Estimates, from a fitted model

# ML-estimated Debye temperature Θ_D [K]; ML-estimated coefficient of thermal conductivity [W/(cm K)]
FeEuLi2BaAs3 | 249 0.016
FeHfSb | 291 0.10
CuSn2 (I4/mcm) | 229 0.47
VNiS3 | 331 0.024
Nb0.59Ti0.41Se2 | 227 0.026
Ni2LaCa2Ge11 | 320 0.11
Sr2Si4S3 (Pnma, No. 62) | 348 0.025
AlPdSm | 234 0.12
Ir2Mg2O7 | 485 0.072
LuAgAs2 | 239 0.16
Ru5CoCr4 (P4/mmm, No. 123) | 454 0.23
Ag1.99Te0.4Se0.6 | 150 0.0026
Re2B | 439 0.31
MgSc2 | 374 0.18
CaO6 | 310 0.020
Co2Cd9EuP8 | 257 0.020
Tb2LiI7 | 125 0.0041
Rb0.08Na1.92AgSb (Cmcm) | 196 0.009
Nb5AlSn1.98Hg0.02 | 340 0.11
SnBaP | 219 0.09
RbCeCuSe3 | 183 0.011
Sc0.05Cu0.95CeO3 | 424 0.035
Si2C2H2NS | 387 0.09
Ca0.25Ba0.75Co | 148 0.016